## CuGaO2 [R-3m]
ML-r²SCAN results
direction-averaged coefficient of linear thermal expansion (CLTE) at 300 K: 7 10⁻⁶/K

## ZnMn2 [Fd-3m]
ML-r²SCAN results
direction-averaged coefficient of linear thermal expansion (CLTE) at 300 K: 18 10⁻⁶/K

## AsH10C6S5 [P1]
ML-r²SCAN, quasi-harmonic to first order results
direction-averaged linear expansion coefficient αL(300 K) computed with the r2SCAN functional: 25 10⁻⁶/K

## ZnY5N6 [I4mm]
ML-r²SCAN, quasi-harmonic to first order results
direction-averaged linear expansion coefficient αL(300 K) computed with the r2SCAN functional: 10 10⁻⁶/K